Learned estimates of DFT results (not simulated directly).

## tetragonal CsHBr2 [I4/mcm, tetragonal]
ML-r2SCAN+rVV10 shifted to the HSE06 gap results
589 nm birefringence: 0.112

## triclinic C14H20O2 [P-1, triclinic]
ML-r2SCAN+rVV10 shifted to the HSE06 gap results
589 nm birefringence: 0.223

## monoclinic Fr4KTl6Cl7F10 [Cm, monoclinic]
ML-r2SCAN shifted to the HSE06 gap results
589 nm birefringence: 0.082

## trigonal ScInSnF6 [P3m1, trigonal]
ML-r2SCAN+rVV10 shifted to the HSE06 gap results
589 nm birefringence: 0.070

## monoclinic B7H7N3OIr [Cm, monoclinic]
ML-r2SCAN+rVV10 shifted to the HSE06 gap results
589 nm birefringence: 0.219

## monoclinic Mg2MnWO6 [P2_1/c, monoclinic]
ML-r2SCAN+U shifted to the HSE06 gap results
589 nm birefringence: 0.096

## Zr9SnO20 [C2/m]
ML-r2SCAN shifted to the HSE06 gap results
589 nm birefringence: 0.092

## triclinic C6H12N6O10Mg [P1, triclinic]
ML-r2SCAN+rVV10 shifted to the HSE06 gap results
589 nm birefringence: 0.33

## orthorhombic K2LiGaAs2 [Ibam, orthorhombic]
ML-r2SCAN+rVV10 shifted to the HSE06 gap results
589 nm birefringence: 0.37

## CsCaH2Cl [Cmm2]
ML-r2SCAN shifted to the HSE06 gap results
589 nm birefringence: 0.0152

## SrCoO3 [C2221]
ML-r2SCAN+U shifted to the HSE06 gap results
589 nm birefringence: 0.43

## monoclinic Ce2HgN2Se2 [C2/m, monoclinic]
ML-r2SCAN shifted to the HSE06 gap results
589 nm birefringence: 0.64

## monoclinic SrSbP [C2, monoclinic]
ML-r2SCAN shifted to the HSE06 gap results
589 nm birefringence: 1.09

## triclinic CsMoH2Cl8 [P-1, triclinic]
ML-r2SCAN+U+rVV10 shifted to the HSE06 gap results
589 nm birefringence: 0.34

## monoclinic Rb6CuNi4HgF18 [C2, monoclinic]
ML-r2SCAN+U shifted to the HSE06 gap results
589 nm birefringence: 0.0135

## C13H18Sr2O [P21]
ML-r2SCAN+rVV10 shifted to the HSE06 gap results
589 nm birefringence: 0.107